# Surrogate-model predictions for real and hypothetical materials

ML-r²SCAN+rVV10 run on CsFrGeBr4 (I4mm) finished: electron effective mass = 0.253 m₀